# Learned estimates of DFT results for materials that may not exist

* CCo₂MgNi [P4/mmm]: ML-r²SCAN ω_p 1.65 eV
* Au₄Rh₃Zn₂ [C2/m]: ML-r²SCAN ω_p 3.96 eV
* CGe₂Hf₂NbZr [Cm]: ML-r²SCAN ω_p 3.25 eV
* La₃MgY [C2/m]: ML-r²SCAN ω_p 2.24 eV
* Nb₈S₆Te₁₈TiZr₃ [Amm2]: ML-r²SCAN+rVV10 ω_p 1.26 eV
* AuIn₈Y₂ [P4/mmm]: ML-r²SCAN ω_p 4.97 eV
* Mn2RuRh [C2/m]: ML-r²SCAN ω_p 3.48 eV
* Ac₂La₃Te [P3̄m1]: ML-r²SCAN ħω_p (r²SCAN) 2.54 eV
* Ga₂La₂Pd [P2/m]: ML-r²SCAN ω_p 2.63 eV
* Co2Sn3 [I-43m]: ML-r²SCAN, from the Fermi surface mean intraband plasma frequency 2.12 eV
* Ag₄F₁₂Zn [Im3̄m]: ML-r²SCAN ω_p 3.44 eV
* Au₂In₂SnSr [P3̄m1]: ML-r²SCAN ω_p 5.52 eV
* Ag₁₄Ca₁₀La₅S₁₄Te₈ [Imma]: ML-r²SCAN+rVV10 ω_p 1.49 eV
* Ag₆Fe₄Pd₃Sc₃Sr₂ [C2/m]: ML-r²SCAN ω_p 2.72 eV
* C₃Ge₉Sb₈Y₂₄ [P3̄m1]: ML-r²SCAN ω_p 1.44 eV
* TaBe5CoNi [P42/mmc]: ML-r²SCAN ω_p 3.76 eV
* Sr2Y2V3Si10 [C2]: ML-r²SCAN ω_p 1.52 eV
* Ca₃Cu₆N₆O₇Zr₆ [P4₂/mmc]: ML-r²SCAN ω_p 3.19 eV
* As₄Cu₃Y₂ [I4/mmm]: ML-r²SCAN+rVV10 ω_p 4.39 eV
* Sr3Au2Al3 [Cmcm]: ML-r²SCAN ω_p 3.04 eV
* Ge₄Ni₇ [P6̄m2]: ML-r²SCAN ω_p 3.63 eV
* BaZnSb2 [P4/nmm]: ML-r²SCAN+rVV10 ω_p 4.02 eV
* O₁₂Sr₃Ti₄Zr [Amm2]: ML-r²SCAN+U ω_p 2.23 eV
* SrSi [Cmcm]: ML-r²SCAN, from the Fermi surface mean intraband plasma frequency 2.31 eV